{"compound": "La3Si5ON9", "space_group": "Pbcm", "method": "ML-HSE", "predicted band gap [eV]": 3.92}
{"compound": "titanium vanadium oxide (TiV₂O₇)", "space_group": "P2₁/c", "method": "ML-HSE", "predicted band gap [eV]": 3.58}
{"compound": "C₆F₁₂O₄·F₂O", "space_group": "C2", "method": "ML-HSE", "predicted band gap [eV]": 8.42}
{"compound": "Rb₃In₄SbO₉", "space_group": "C2/m", "method": "an ML model of an optimally tuned hybrid", "predicted band gap [eV]": 3.61}
{"compound": "CsCeNiAs2S6", "space_group": "P1", "method": "ML-HSE", "predicted band gap [eV]": 2.53}
{"compound": "niobium thallium sulfide (Nb₄TlS₂)", "space_group": "Cmm2", "method": "ML-HSE", "predicted band gap [eV]": 0.00}
{"compound": "AlAmTeO₆", "space_group": "P-31c", "method": "ML-HSE", "predicted band gap [eV]": 3.02}
{"compound": "intermetallic Pt₉Zn₂Sn", "space_group": "C2/c", "method": "ML-HSE", "predicted band gap [eV]": 0.00}
{"compound": "InSiSe", "space_group": "I4/mmm", "method": "ML-HSE", "predicted band gap [eV]": 0.34}
{"compound": "IrOF₄", "space_group": "P2₁/c", "method": "ML-HSE", "predicted band gap [eV]": 1.79}
{"compound": "potassium actinium neptunium sulfide (K₃AcNp₂S₆)", "space_group": "C2/m", "method": "ML-HSE", "predicted band gap [eV]": 1.72}
{"compound": "C₁₁H₁₆I₂N₂OPdS", "space_group": "P-1", "method": "ML-HSE", "predicted band gap [eV]": 3.07}